{"formula": "tetragonal Sr2InTaO6", "sg": "I4/m", "xc": "ML-DFT (r2SCAN)", "Tr(κL)/3 of the isotopically pure material at 300 K (BTE, r2SCAN functional) [W/(m K)]": 3.4}
{"formula": "Na4Sm2MgSiO8", "sg": "P-1", "case": "temperature: 300", "xc": "ML-DFT (r2SCAN)", "Tr(κL)/3 of the isotopically pure material at 300 K (BTE, r2SCAN functional) [W/(m K)]": 1.72}
{"formula": "orthorhombic Mn3AlAs3", "sg": "C222_1", "xc": "ML-DFT (r2SCAN)", "Tr(κL)/3 of the isotopically pure material at 300 K (BTE, r2SCAN functional) [W/(m K)]": 2.84}
{"formula": "rhombohedral magnesium ditantalate", "sg": "R3", "case": "at 300 kelvin", "xc": "ML-DFT (r2SCAN)", "phonon thermal conductivity of the isotopically pure crystal [W/(m K)]": 7.0}